a face-centered cubic Ag (111)/tetragonal Mo2B (101) stack was studied in ML-r2SCAN+rVV10 (remark: this method failed a lab check), where its work of separation equals 2.74 J/m^2.
Within ML-r2SCAN+rVV10, Ga2Te2Se (space group Imm2) is found to have a m_e* of 0.269 m_0.